crystal; functional; remark; n-SBH [eV]
HfW2 on Si(111); ML-r²SCAN with HSE06 band edges; this method failed a lab check; 0.3
rhenium trioxide/silicon(100) Schottky junction; ML-r²SCAN with HSE06 band edges; this method failed a lab check; 0.6